Surrogate-model predictions for known or invented materials (not first-principles results).

Calculations on Ru₃As₄Ga₁₄ in P4₂/mnm with ML-SCAN yield an E_f of -0.25 eV atom⁻¹.
With ML-r2SCAN meta-GGA, we obtain for NiPt3Si4 in P1 an E_f of -0.58 eV atom⁻¹.
With ML-r2SCAN meta-GGA, we obtain for Sn₂Au₄CaSr in R3̄m an E_f of -0.57 eV atom⁻¹.
With ML-r2SCAN meta-GGA, we obtain for NiSi₃ in Imm2 an E_f of -0.12 eV atom⁻¹.